Machine-learning estimates, not calculations

{"formula": "alpha-quartz silicon(IV) oxide", "case": "P dopant on a Si site paired with a Re dopant on a Si site (PSi–ReSi)", "xc": "ML-HSE06", "pair binding energy (p-type limit, EF = Ev, positive means attraction) [eV]": -2.62}
{"formula": "alpha-aluminum(III) oxide", "case": "Be dopant on an Al site paired with a Ge dopant on an Al site (BeAl–GeAl)", "xc": "estimated HSE06", "remark": "shallow levels aren't counted", "donor level (0/+) above Ev [eV]": 0.7}
{"formula": "beta-trisilicon tetranitride", "case": "S dopant on a N site paired with a Zn dopant on a Si site (SN–ZnSi)", "xc": "estimated HSE06", "remark": "shallow levels aren't counted", "donor level (0/+) above Ev [eV]": 0.48}
{"formula": "monoclinic HfO2", "sg": "P21/c", "case": "Si on O's site next to Sr on Hf's site", "xc": "ML-predicted HSE06", "pair binding energy (Si_O′ + Sr_Hf′′ -> (Si_O-Sr_Hf)′′′, positive means attraction) [eV]": 0}
{"formula": "sinoite (disilicon dinitride oxide)", "case": "F dopant on a N site paired with a Mo dopant on a Si site (FN–MoSi)", "xc": "ML-HSE06", "remark": "shallow levels aren't counted", "acceptor level (-/0) above Ev [eV]": 4.8}
{"formula": "4H-carborundum", "case": "As dopant on a C site paired with Co in an interstitial position (As_C–Coᵢ)", "xc": "estimated HSE06", "pair binding energy (EF = Ev + Eg/2, positive means attraction) [eV]": -0.42}
{"formula": "beta-gallium sesquioxide", "sg": "C2/m", "case": "Ca dopant on a Ga site paired with a Mg dopant on a Ga site (CaGa–MgGa)", "xc": "ML-HSE06", "remark": "shallow levels aren't counted", "acceptor level (-/0) below Ec [eV]": 3.08}
{"formula": "anatase titanium(IV) oxide", "case": "Moᵢ diffusion, charge state +6", "xc": "ML-predicted r²SCAN", "migration barrier [eV]": 2.24}
{"formula": "baddeleyite (zirconium(IV) oxide)", "case": "Cu dopant on a Zr site paired with a Ti dopant on a Zr site (CuZr–TiZr)", "xc": "surrogate HSE06", "pair binding energy (neutral defects, positive means attraction) [eV]": 0.33}
{"formula": "calcium difluoride (CaF₂)", "sg": "Fm3̄m", "case": "Mg dopant on a Ca site paired with a Zn dopant on a Ca site (MgCa–ZnCa)", "xc": "ML-HSE06", "remark": "shallow levels aren't counted", "double donor level (+/2+) above Ev [eV]": 0.7}
{"formula": "InGaZnO4", "sg": "P2/m", "case": "Se on O's site next to interstitial Li, an ordered alloy", "xc": "estimated HSE06", "pair binding energy (EF = Ev + Eg/2, positive means attraction) [eV]": 0.18}
{"formula": "diamond cubic elemental silicon", "case": "substitutional Au impurity paired with Ni in an interstitial position (Au_Si–Niᵢ)", "xc": "estimated HSE06", "remark": "shallow levels aren't counted", "acceptor level (-/0) above Ev [eV]": 0.61}